Machine-learning estimates, not calculations

cubic ErSb(100) grown on cubic MnSe(100) by ML-predicted r²SCAN+rVV10 (remark: this method failed a lab check: work of separation) → ideal work of separation (W_sep) 0.91 J/m2
hexagonal Ta4AlC3(0001) grown on hexagonal Re(0001) by ML-predicted r²SCAN+rVV10 → ideal work of separation (W_sep) 5.52 J/m2
hexagonal Hf(10-11) grown on cubic ZnGa2O4(110) by ML-predicted r²SCAN+rVV10 (remark: this method failed a lab check: work of separation) → ideal work of separation (W_sep) 3.68 J/m2
hexagonal YB2(10-11) grown on orthorhombic RuAl2(001) by ML-predicted r²SCAN+rVV10 (remark: this method failed a lab check: work of separation) → ideal work of separation (W_sep) 2.56 J/m2
cubic YNi2(100) grown on SiO2(001) [I-42d] by ML-predicted r²SCAN+rVV10 (remark: this method failed a lab check: work of separation) → ideal work of separation (W_sep) 4.29 J/m2
cubic Ta(100) grown on hexagonal YGa2(10-11) by ML-predicted r²SCAN+rVV10 → ideal work of separation (W_sep) 2.83 J/m2
cubic YRh2(100) grown on hexagonal Re(10-10) by ML-predicted r²SCAN+rVV10 → ideal work of separation (W_sep) 3.96 J/m2
Pm-3m NiAl(110) on Pnma CaZrO3(100) by ML-predicted r²SCAN+rVV10 (remark: this method failed a lab check: work of separation) → ideal work of separation (W_sep) 1.39 J/m2
cubic MgO(100) grown on cubic PbTe(110) by ML-predicted r²SCAN+rVV10 → ideal work of separation (W_sep) 0.39 J/m2
K(110) on a NaCl(110) substrate by ML-predicted r²SCAN+rVV10 (remark: this method failed a lab check: a work of adhesion's change between two substrates) → separation work 0.36 J/m2
monoclinic SrAl4O7(100) grown on orthorhombic PdF4(010) by ML-predicted r²SCAN+rVV10 → ideal work of separation (W_sep) 1.68 J/m2
hexagonal Ho(0001) grown on cubic TiN(100) by ML-predicted r²SCAN+rVV10 → ideal work of separation (W_sep) 2.45 J/m2